README: all listed values are machine-learned estimates of what the stated method would give and should not be cited as calculations or measurements. Some random noise has been added.

In surrogate r²SCAN, the best-site segregation energy (interface minus semiconductor interior) associated with an interstitial nitrogen atom at the junction of amorphous Al0.6Ti0.4O1.7 and Si(001) (remark: an idealized interface; a learned potential made the glass) is -1.13 eV.
Property: pair binding energy (neutral pair from neutral constituents, > 0 is attractive); system: interstitial Ni next to interstitial Ti in tetragonal SrTiO3 (I4/mcm); surrogate HSE value: about 0.6 eV.
Density functional theory with surrogate HSE puts the complex binding energy (positive if bound) for neutral defects for Na_Ca-Mn_Ca in cubic calcium fluoride at about 7.2 eV.
[surrogate r²SCAN] The interfacial work of separation (both surfaces relaxed, impurity retained by the one that binds it more strongly) for the Ga(010)-on-BeO(11-20) interface carrying nitrogen at a dose of 1.4e15 cm^-2 (remark: not checked against measurements) is 0.29 J/m^2.
The short answer is that the surrogate HSE binding energy E_b (neutral pair from neutral constituents, positive means attraction) for the S_Si–F_i complex in zinc blende Si0.5Ge0.5 (F-43m, atomically ordered alloy) is about 1.4 eV.
In this work, the segregation energy (best interface site versus semiconductor bulk, negative values favour pile-up) for the PtGe/Si(001) heterointerface hosting substitutional bismuth (remark: an idealized interface) at the surrogate r²SCAN level is -1.2 eV.
Evaluating the interfacial work of separation for the V(110)/Hf-terminated SrHfO3(101) interface after the addition of aluminum at a dose of 1.1e15 cm^-2 (remark: not checked against measurements) with surrogate r²SCAN gives 0.94 J/m^2.
Note on Zr on Mo's site next to interstitial vanadium in 2H-MoS2 (P63/mmc): binding energy (positive if they attract) (between neutral defects) with surrogate HSE is 2.01 eV.
If you need the separation energy per unit area (after relaxation, impurity kept on the side that minimizes the energy) for Ir(001) on LaAlO3(11-20) with an amount of fluorine equivalent to 0.19 ML trapped beneath the film (remark: this method failed a lab check: a work of adhesion's change between two substrates), surrogate r²SCAN+rVV10 gives 1.72 J/m^2.
For the C_i defect at the Si(001) face beneath a layer of AuAl2 (remark: an idealized interface), the interfacial segregation energy at the surrogate r²SCAN level of theory is about -2.21 eV.
The surrogate HSE number for the total association energy (energy released when the vacancy and all dopants come together, all species neutral) of the Be2Sb2V cluster in diamond-cubic Ge (Fd-3m) is about 4.4 eV.
For a Bi_Ge-Se_Ge pair in zincblende SiGe (ordered alloy structure), the pair binding energy for neutral pair from neutral constituents (energy cost of separating the pair) at the surrogate HSE level of theory is 0.4 eV.
Applied to an extra tantalum atom on the monolayer paired with strontium at a site normally held by W at nearest-neighbour distance in WS2 monolayer, surrogate HSE gives the defect-pair binding energy (all species neutral, positive for attraction) as 1.94 eV.
When Nb on Si's site next to interstitial Na in zinc-blende SiGe (F-43m, an ordered alloy) is treated with surrogate HSE, the complex binding energy for neutral defects (energy cost of separating the pair) is about 1.1 eV.
Surrogate HSE E_bind (neutral defects, isolated defects minus complex) for Nb on Ge's site next to interstitial Co in diamond-cubic Ge (Fd-3m): about 1.3 eV.
The entry for the magnesium-nickel pair (Mg(W)–Ni(i)) in 2H-tungsten diselenide records the surrogate HSE binding energy (positive if they attract) (between neutral defects) as 1.4 eV.
